Within an ML model of the study of a defect (r2SCAN, against HSE06's band edges), interstitial Al in Sn7GeO16 in Immm (remark: further charges may be stable) is found to have a defect's formation energy in mid-gap, under the growth that favours it of -1.11 eV.
Ti₃C₂Cl₂/monolayer α-In₂Se₃ (octahedral indium down) was studied in ML-r2SCAN+rVV10 with HSE06 band edges (remark: this method failed a lab check), where its electron barrier equals -0.19 eV.
A missing O atom in HfO₄Zn₂ in C2/m was studied in ML-DD-RSH-CAM (remark: further charges may be stable), where its transition level above valence band (+1/0) equals 3.81 eV.
Sb₂TeSe₂(0001) [R3m] with a tantalum nitride (112̄0) [P6̄m2] overlayer was studied in ML-r2SCAN+rVV10 (remark: this method failed a lab check), where its work of separation equals 1.63 J/m².
Ca and Sr on each other's sites in Sr2CaP2 in Cmc21 (charge: 0) was studied in ML-DFT (r2SCAN), where its energy to exchange two nearby atoms equals 0.52 eV.
A neutral missing Ru atom in MgO₉Ru₂Sr₃ in P6₃/mmc (Ru-rich limit) was studied in ML-r2SCAN+U, where its defect formation energy equals 7.98 eV.
The (001) facet of AuHfZn in Cmme was studied in ML-DFT (r2SCAN), where its surface energy equals 1.50 J/m².
zirconium germanate (001) [I4₁/a] covered by magnesium sulfide (100) [Fm3̄m] was studied in ML-r2SCAN+rVV10 with HSE06 band edges, where its valence offset (film less substrate) equals 2.59 eV.
The (111) surface of C10H6F3LiN6 in P-1 was studied in ML-r2SCAN+rVV10, where its surface energy equals 0.16 J/m².
Within ML-r2SCAN+rVV10, two-layer Sb₂SO₆ (remark: this method failed a lab check) is found to have a work of separation of 0.393 J/m².
Within ML-DFT (r2SCAN), HfZrCSn in P-3m1 is found to have an energy of formation of -0.83 eV per atom.
Within ML-DFT (r2SCAN), the (012) facet of AlBiO₃ in Pcca (from the bulk band edges) is found to have an ionization potential of 6.58 eV.
Within ML-r2SCAN+U and HSE06, MnO₄Pd in P2/c is found to have an electronic permittivity of 11.0.
Within ML-DFT (r2SCAN), a-Co₇₇Nb₇Al₄B₁₂ (remark: a learned potential made the glass) is found to have a formation energy of 0.03 eV/atom.
Within ML-DFT (r2SCAN), the (110) facet of trisodium phosphate in P4̄3n is found to have an ionization potential of 4.57 eV.
YAG(100) [Ia3̄d] with a LiPd(101̄0) [P6̄m2] overlayer was studied in ML-r2SCAN+rVV10 (remark: this method failed a lab check), where its work of separation equals 1.61 J/m².